Estimates, from a fitted model

La4NdFe3O12 (RT): ML-estimated volume per atom = 13.10 Å³
EuHCl3 (RT): ML-estimated bulk modulus B = 23 GPa
KSrF3 (RT): ML-estimated bulk modulus B = 38 GPa
Ba0.9Sr0.1Fe2S2O (RT): ML-estimated bandgap = 0.85 electron-volts
BeAlGeHO5 (RT): ML-estimated static dielectric constant = 7.2
BaCl1.8F0.2 [Fm-3m] (RT): ML-estimated bandgap = 7.88 electron-volts
Bi2H18S3N3Br9 (P63/mmc) (RT): ML-estimated minimum direct gap = 2.17 eV
CsZnAsS3 (RT): ML-estimated bandgap = 2.46 electron-volts